Values estimated by a neural network for real and hypothetical materials (not simulated directly)

1. MgGaAlGeAs4 (I-4), interstitial Ge, in the growth that favours it most: ML-r2SCAN with HSE06 band edges (remark: further charges may be stable) formation energy for EF in the middle of the band gap 3.02 eV
2. Ga4SbAs3 (P-43m), interstitial H: an ML model of the study of a defect (r2SCAN+rVV10, against HSE06's band edges) (remark: further charges may be stable) E_form (mid-gap Fermi level, growth conditions favoring the defect) 1.95 eV